Estimates from a network trained on simulations for possibly hypothetical materials (not first-principles results).

MgCd3Te4 (space group I-42m), Ru on Mg's site, in the growth that favours it most | ML-r²SCAN+rVV10 with HSE06 band edges (remark: further charges may be stable) | defect formation enthalpy with the Fermi energy at midgap 1.86 eV